Predictions of a model fitted to DFT for possibly hypothetical materials

## RuB2(110) contact to rhombohedral GeTe(11-20)
ML-r²SCAN+rVV10 with HSE06 band edges results
remark: this method failed a lab check
n-type Schottky barrier: 0.6 eV

## Fm-3m BaF2(111) on Fddd Ag2SO4(001), fit 2
ML-r²SCAN+rVV10 with HSE06 band edges results
barrier height for holes going from the film to the substrate: -2.8 eV